Predictions of a model fitted to DFT for known or invented materials

Im3̄m K(110)/Fm3̄m PbSe(110) interface by ML-r²SCAN+rVV10 (remark: this method failed a lab check) -> work of separation 0.7 J/m²
ZnHgO₂ in R3̄m, No. 166 by ML-r²SCAN+rVV10 -> bulk modulus 118 GPa
Cs₃W₂N₅ in P3̄m1, No. 164 by ML-r2SCAN meta-GGA -> hole mass 2.0 m_e
SrRuO3 in R-3m, (10-10) surface by ML-r2SCAN meta-GGA -> surface energy 1.2 J/m2
TlPbTa₂O₅F₃ in C2/c, No. 15 by ML-r2SCAN meta-GGA -> mean electron mass 1.3 m_e
Er3ScAu2 in Pnma by ML-revTPSS -> energy of formation -0.7 eV/atom
HfZr11Si6 in Fmm2 by ML-r2SCAN meta-GGA -> energy of formation -0.8 eV/atom
BaSn(PO₄)₂ in Ima2, No. 46, (100) facet, from the bulk band edges by ML-r2SCAN meta-GGA -> ionization energy 8.4 eV